Machine-learning estimates for real and hypothetical materials (not calculations):

Within ML-HSE06 with spin–orbit coupling, an AlAs/In0.375Ga0.625As0.25P0.75 heterostructure on a (110) Ge substrate (remark: this method failed a lab check) is found to have a conduction band step from AlAs to In0.375Ga0.625As0.25P0.75 of -0.01 eV.
Ge0.90625Sn0.09375/Si0.15625Ge0.84375 on AlAs0.6875Sb0.3125(001) was studied in ML-HSE06 with spin–orbit coupling (remark: this method failed a lab check), where its conduction band step from Ge0.90625Sn0.09375 to Si0.15625Ge0.84375 equals 0.14 eV.